Estimated by a model fitted to DFT

crystal; space group; system; theory; remark; transition level above valence band (0/-1) [eV]
monoclinic HfO2; P21/c; B on Hf's site next to interstitial Hf; ML-predicted HSE06; shallow levels aren't counted; 4.67